Surrogate-model predictions

A pair made of a selenium-on-oxygen substitution and a tantalum-on-titanium substitution in anatase TiO2 (I41/amd) was studied in ML-hybrid DFT (HSE06) (remark: shallow levels aren't counted), where its (5+/3+) thermodynamic transition level above the valence band edge equals 1.49 eV.

Within surrogate hybrid DFT (HSE06), a pair made of a zinc-on-hafnium substitution and iron in an interstitial position in ordered Hf0.5Zr0.5O2 (Pc) (chemically ordered alloy) (remark: shallow levels aren't counted) is found to have a (+/0) thermodynamic transition level above the valence band edge of 2.41 eV.

Within surrogate hybrid DFT (HSE06), Nb on Si's site next to P on Si's site in α-quartz SiO2 (P3221) (remark: shallow levels aren't counted) is found to have a (0/−) thermodynamic transition level above the valence band edge of 6.37 eV.

Within surrogate hybrid DFT (HSE06), a pair made of an aluminum-on-hafnium substitution and nitrogen in an interstitial position in baddeleyite-type HfO2 (remark: shallow levels aren't counted) is found to have a (0/2−) thermodynamic transition level above the valence band edge of 3.07 eV.